(Sc,Ce)O$_x$-inserted amorphous SiO$_2$/HfO$_2$ (inserted cations: 75% Sc, 25% Ce) was studied in ML-DFT-r2SCAN (remark: a learned potential made the glass; this method failed a lab check; the HfO2 is largely crystalline), where its threshold voltage shift ΔV$_{th}$ equals -0.304 V. TiMn$_3$Te$_6$ (R3) was studied in ML-DFT-r2SCAN, where its estimated E$_{gap}$ equals 0.00 eV. a CoLaN$_2$(110) slab (I-42d) was studied in ML-DFT-r2SCAN, where its E$_{vac}$ − E$_F$ equals 3.01 eV. Within ML-DFT-r2SCAN, Ti$_4$CuSrO$_{10}$ (P4/ncc) (at a temperature of 300 K) is found to have an isotopically pure lattice thermal conductivity of 3.3 W/m·K. Within ML-r2SCAN+rVV10, In$_4$MnCuSe$_8$ (R3m) is found to have a ħω_p of 1.20 eV. amorphous B86Al8Zr6 oxide was studied in ML-DFT-r2SCAN (remark: a learned potential made the glass), where its DC dielectric constant equals 4.29. Within ML-DFT-r2SCAN, pentamolybdenum trisilicide on CdZnTe$_2$(001) is found to have an interface energy of 1.63 J m-2. Cs4Ti3SiB4O16 (I-42m) was studied in ML-r2SCANh, where its E$_f$ equals -2.83 eV atom⁻¹. Within ML-DFT-r2SCAN, the (001) surface of NbLaP (Pnma) is found to have an E$_{vac}$ − E$_F$ of 2.85 eV. amorphous Ge72Sr22Ti6 oxynitride with 30% N was studied in ML-DFT-r2SCAN (remark: a learned potential made the glass), where its estimated band gap including tail states equals 2.66 eV. Within ML-DFT-r2SCAN, PbRhKRb (Amm2) is found to have an E$_f$ of -0.04 eV atom⁻¹. In$_6$CaTe$_3$P$_2$ (I-42m) was studied in ML-DFT-HSE06, where its estimated E$_{gap}$ equals 0.05 eV. Within ML-r2SCAN+U, a Fe$_2$MgLaO$_6$(001) slab (P1) (from the bulk band edges) is found to have an ionization potential (IP) of 5.10 eV. Within ML-DD-RSH-CAM with spin-orbit coupling, TlSb$_3$Se$_5$ (P2$_1$/c) is found to have an estimated E$_{gap}$ of 1.30 eV. a-Se$_{0.54}$Si$_{0.19}$Te$_{0.16}$Ga$_{0.11}$ was studied in ML-DFT-HSE06 (remark: a learned potential made the glass), where its estimated band gap E$_g$ excluding band-tail states equals 2.11 eV. Within ML-r2SCAN with HSE06 band edges, TaPd$_2$ on c-BN(110) (remark: this method failed a lab check) is found to have an electron barrier height of 3.00 eV. RbVO(PO$_4$) (rubidium vanadyl phosphate) (P2$_1$2$_1$2$_1$) was studied in ML-DFT-HSE06, where its high-frequency dielectric constant equals 2.52. Within ML-DFT-r2SCAN, MoSi2-type Al$_2$Os is found to have a static dielectric constant of 30.8. Within ML-r2SCAN+rVV10, a bilayer of Ga$_2$Te$_5$ (remark: this method failed a lab check) is found to have a work of adhesion of 0.280 J m-2. a-Mg$_{0.53}$Si$_{0.4}$Ta$_{0.07}$O$_x$ was studied in an ML model of a learned potential, where its dens. equals 3.22 g/cm³. Within ML-r2SCAN+rVV10, CrB-type yttrium monosilicide (010) covered by lead(001) (remark: this method failed a lab check) is found to have an interfacial work of separation of 1.28 J m-2. Within ML-r2SCAN+rVV10, the Ta$_2$GaC(0001) (P6$_3$/mmc)/hafnium oxide (001) (Pbca) interface, lattice match 3 (remark: this method failed a lab check) is found to have an interfacial work of separation of 2.75 J m-2. Within ML-DFT-r2SCAN, a neutral Mg vacancy defect in Mg$_5$Li$_2$Na$_3$Sb$_3$As$_2$ (P4/nmm) (μ_Mg at the Mg-rich limit) is found to have a formation energy of 2.44 eV. Within ML-DD-RSH-CAM with spin-orbit coupling, SrCaSn2Te4 (P2/m) is found to have an estimated E$_{gap}$ of 1.32 eV.